- β-Zr₂N₂S(0001)/SiO₂(001) (P4₁2₁2) heterointerface, lattice match 2: ML-r2SCAN+rVV10 with HSE06 band edges valence offset (film less substrate) 2.89 eV
- cubic Ir(110)/rhombohedral Ca₂PI(101̄4) Schottky contact, lattice match 4: ML-r2SCAN+rVV10 with HSE06 band edges (remark: this method failed a lab check) electron barrier 0.84 eV
- ZrIr2 on CdSe(000-1): ML-r2SCAN meta-GGA interface energy 0.52 J/m²
- Sn₂SrBa₂S₇ in I4/mmm: ML-HSE06 hybrid DFT electronic permittivity 6.28